Estimates, from a fitted model

Columns: ML-estimated energy gap [electron volts]; ML-estimated volume per atom [Å³/atom]; ML-estimated highest optical phonon frequency [cm⁻¹]
Rb₂VH₅O₆ is 3.62 12.87 2900
SrLiB₂.₄Cr₀.₆S₆ is 2.11 19.25 880
BaTiGa2Se6 is 1.56 26.1 340
Sr3Mn2O7 is 1.39 12.54 680
Ce₀.₉₇La₀.₀₃O₂ is 3.22 13.35 490
Li1.98K0.02O is 7.18 8.38 560
LiH₂V₀.₅As₀.₅O₄ (I4̄2d) is 3.63 10.47 2300
Rb2PPtSI7 is 1.43 38.6 390